BaYBi (I4/mmm) by ML-r²SCAN+rVV10 → ΔEf -0.88 eV atom⁻¹
La3 Li1 S7 Si1 (R3, No. 146) by ML-r²SCAN → electronic dielectric constant 6.00
Bi5 La1 Na1 (P2, No. 3) by ML-r²SCAN+rVV10 → ΔEf -0.46 eV atom⁻¹
Ba5 N2 Si1 (Pbam, No. 55) by ML-r²SCAN → ΔEf -0.52 eV atom⁻¹
F8 Pd2 Sn1 (C2/m, No. 12) by ML-r²SCAN → conduction-band effective mass 2.8 mₑ
P213 PdGa(100) on Pnma CaSnO3(001) by ML-r²SCAN+rVV10 (remark: this method failed a lab check) → work of separation 1.40 J/m^2
Bi4 O18 Si5 Te1 (Pm, No. 6) by ML-r²SCAN → ΔEf -2.20 eV atom⁻¹
Be3 Ni1 (Pm-3m, No. 221), (221)-oriented surface by ML-r²SCAN → workfunction 4.80 eV
Au in Pt at 650 K by ML-r²SCAN → Gibbs free energy of grain boundary segregation -0.16 eV
Ga6GeAs4Se5 (Imm2), neutral Se vacancy, Se-rich by ML-r²SCAN+rVV10 → defect formation enthalpy ΔHf 1.90 eV
As1 Ni1 O7 Re1 (P-3, No. 147), (0001)-oriented surface, from the bulk band edges by ML-r²SCAN+U → IP 8.96 eV
MgHgGe4 (P-3m1) by ML-HSE06 → predicted band-gap energy 0.00 eV
La1 Pd1 Tl1 (P-62m, No. 189), (11-21)-oriented surface by ML-RPBE → ΔE_OH* (RPBE) -1.45 eV
MgCd2NiO4 (Imma) by ML-HSE06 with spin-orbit coupling where it matters, averaged at 300 K, over all directions → direction-averaged hole mass from HSE06 1.08 mₑ
Co(0001) on In2O3(110) (bixbyite structure) by ML-r²SCAN+rVV10 (remark: this method failed a lab check) → work of separation 1.95 J/m^2
junction between Ge and Cd0.5625Zn0.4375S, pseudomorphic on Si0.75Ge0.25(001) by ML-HSE06 + SOC (remark: this method failed a lab check) → conduction band discontinuity ΔEc (positive if higher in the second layer) -0.34 eV